Learned estimates of DFT results for possibly hypothetical materials (not simulated directly):

When Y4Ru7Zn6 (space group Im-3m) is calculated with ML-r2SCAN, the Young's modulus is 137 GPa.

We ran ML-r2SCAN on Ca3 Ir1 Sr1 (space group C2/m, No. 12) and found that its reflectance (633 nm) is 55.5 %.

When Br6 In2 Np1 (space group P2₁/c, No. 14) is calculated with ML-r2SCAN+U+rVV10 shifted to the HSE06 gap, the refractive index at long wavelengths is 2.10.

We ran ML-r2SCAN on Gd5O4(MoO3)2Br3 (space group C2/m) and found that its vibrational free energy (600 K) is -94 meV/atom.

We ran ML-r2SCAN on Ge4 Mg1 Pd3 Sc2 (space group P4̄m2, No. 115) and found that its reflectance (450 nm) is 49.2 %.

When Be1 F4 K2 (space group C2/m, No. 12) is calculated with ML-r2SCAN, the elastic constant (C12) is 22 GPa.

When Al8 Lu1 Sb4 (space group I4/mmm, No. 139) is calculated with ML-r2SCAN, the lowest plasma frequency is 3.66 eV.

We ran ML-r2SCAN on CoPt2Sn (space group Cmcm) and found that its resistivity times mean free path is 15.6 ×10⁻¹⁶ Ω m².

When Co1 Ir1 O4 Zn1 (space group P4₁, No. 76) is calculated with ML-r2SCAN+U, the electron mass (along c) is 2.80 m_e.

We ran ML-r2SCAN on Ir18 P6 Ru2 Sm6 Y3 (space group P3̄m1, No. 164) and found that its sunlight absorbed by an opaque piece is 41.2 %.

We ran ML-r2SCAN on the (100) surface of NbIr3 (space group Pmmn) and found that its tensile surface stress averaged over directions is 3.54 N/m.

When an iodine dopant on a selenium site in ordered MgTe₀.₅Se₀.₅ (space group Cm, No. 8) (Δμ at the growth limit of lowest defect ΔHf) is calculated with ML-r2SCAN+rVV10 with HSE06 band edges (remark: further charges may be stable), the formation energy with Fermi level at valence band top (charge -1) is 4.69 eV.

When Ca2Ir2LuAl (space group Ibam) is calculated with ML-r2SCAN, the permittivity at 633 nm (ε1) is -3.1.

We ran ML-r2SCAN on Sr2TiPtO6 (space group P-1) and found that its widest phonon gap is 101 cm-1.

We ran ML-r2SCAN on the (010) surface of Ba2Zr2O7 (space group Cmc21) and found that its estimated gap at face is 3.23 eV.

We ran ML-r2SCAN+rVV10 on Er1 Ho1 Sb4 Se12 Tl2 (space group P1̄, No. 2) and found that its Debye temperature is 170 K.